# Estimates from a network trained on simulations for known or invented materials (not first-principles results)

[ML-r²SCAN+rVV10] Cl6CsPbYb (P312): hole effective mass m_p* = 12 m_0
[ML-r2SCAN meta-GGA] Ag2GeS3 (Cmc21): hole effective mass m_p* = 1.2 m_0
[ML-r2SCAN meta-GGA] Fe2O3S2Tb2 (I4/mmm): hole effective mass m_p* = 6 m_0
[ML-r2SCAN meta-GGA] ScGe2O4 (Cc): hole effective mass m_p* = 2.1 m_0
[ML-r²SCAN+rVV10] TmAgTe2 (P212121): hole effective mass m_p* = 0.4 m_0
[ML-r²SCAN+rVV10, without spin-orbit coupling, averaged at 300 K, over all directions] Bi3MoO7 (C2): avg. m_h* = 4 m_0
[ML-r²SCAN+rVV10] K2Ti2Se5 (Cm): hole effective mass m_p* = 0.7 m_0
[ML-r²SCAN+rVV10] Cl6H8N2Re (C2/m): hole effective mass m_p* = 7 m_0